Neural-network predictions for materials that may not exist (not calculations)

We ran ML-r²SCAN on silicon dissolved at low concentration in face-centered cubic gold and found that its solution energy referenced to the solute's elemental chemical potential is 0.98 eV. We ran ML-r²SCAN on Fe0.86Co0.03B0.11 glass (remark: a learned potential made the glass) and found that its ρ is 7.52 g/cm^3. We ran ML-r2SCAN+rVV10 on a film of Mo(110) on corundum-structured In2O3(11−20) (remark: this method failed a lab check) and found that its work of interfacial separation per unit area is 3.19 J/m2. When lanthanum scandium oxide (space group Pnma) is calculated with ML-HSE06, the estimated band gap is 5.99 eV.